Output of a DFT surrogate for real and hypothetical materials (not simulated directly).

According to ML-r2SCAN+rVV10, α-Ta (100) grown on cubic AlSb (110) (remark: this method failed a lab check) has a work of separation of 2.6 J/m².
According to ML-PBEsol, the (11-20) surface of YRu2BC in P3 has a work function of 4.0 eV.
At the ML-HSE06 level, La2Mn6Rh7SbO24 in P-1 shows an estimated band gap of 1.5 eV.
According to ML-PBEsol, the Ga$_4$Ag$_2$Mg (141) surface in Imm2 has a surface energy of 0.7 J/m².
At the ML-r2SCAN on a learned potential's paths level, Co vacancy hopping in CoBaSi in P4/nmm (path: the easiest) shows a migration barrier of 1.7 eV.
According to ML-r2SCAN with HSE06's shift, amorphous Ge19Te55Se26 (remark: a learned potential made the glass; this method failed a lab check) has an estimated Tauc gap of 0.8 eV.
According to ML-r2SCAN+U, UCe$_4$S$_{10}$ in Im$\bar{3}$m has an estimated band gap of 0.2 eV.
At the ML-r2SCAN, without spin-orbit coupling, over all directions level, Bi$_{15}$LaO$_{24}$ in Pm shows an electron effective mass of 0.5 electron masses.
According to ML-r2SCAN, Pd$_7$Zn$_3$Sc$_2$Mg in P2$_1$/m has a bulk modulus of 135 GPa.
At the ML-r2SCAN level, amorphous SiO2/HfO2 with an oxide layer of 75% Sr and 25% Ho (remark: a learned potential made the glass; this method failed a lab check; the HfO2 is largely crystalline) shows a threshold shift of -0.99 V.
According to ML-r2SCAN+U+rVV10, C12H16Br3KMnO15 in P1 has an electron effective mass of 9 electron masses.
At the ML-r2SCAN level, the a-SiO$_2$/a-HfO$_2$ interface with Bi–La oxide interlayer (cation ratio 50:50) (remark: a learned potential made the glass; this method failed a lab check; the HfO2 is largely crystalline) shows a threshold shift of -0.71 V.
According to ML-HSE06, the (10-1) surface of SnGe11N16 in Pm (from the bulk band edges) has an ionization energy of 6.7 eV.
At the ML-r2SCAN+rVV10 level, bcc Li (110) grown on delafossite PtCoO$_2$ (0001) (remark: this method failed a lab check) shows a work of separation of 5.2 J/m².
According to ML-r2SCAN+rVV10, InAgP$_2$Se$_6$ in P$\bar{3}$1c has a hole mass of 1.5 m_e.
According to ML-r2SCAN, ScCo on AlAs(001) has an interface energy of 0.3 J/m².
According to an ML model of a learned potential, a-Si$_{0.74}$Sc$_{0.26}$O$_{1.431}$N$_{0.293}$ has a density of 2.7 g/cm³.
At the ML model of a dielectric-dependent hybrid+SOC level, PbTiO3/Ba0.5Sr0.5TiO3 on PrScO3(001) (remark: this method failed a lab check) shows a hole barrier from the first layer into the second of 0.8 eV.
According to ML-HSE06, Sr2Ca4GeTe2As4P2 in P21/c has an estimated band gap of 1.0 eV.
At the ML-r2SCAN level, a-Al$_{0.5}$Si$_{0.45}$Ti$_{0.05}$O$_{1.026}$N$_{0.483}$ (remark: a learned potential made the glass) shows a formation energy of -2.4 eV/atom.
At the ML-r2SCAN with HSE06 band edges level, S-site F (FS) in ZrHfS$_4$ in P$\bar{1}$ (remark: further charges may be stable) shows a transition level above valence band (+1/0) of 1.8 eV.
According to ML-HSE06, GaSCl in P3m1 has an estimated band gap of 3.9 eV.
At the ML-r2SCAN level, Ac1 Cu2 H8 Rh1 in P-3m1 shows an electron effective mass of 0.5 electron masses.
At the ML-r2SCAN+rVV10 level, Pm-3m BaSnO3(100) on P21/c Ca3WO6(001) (remark: this method failed a lab check) shows a work of separation of 2.8 J/m².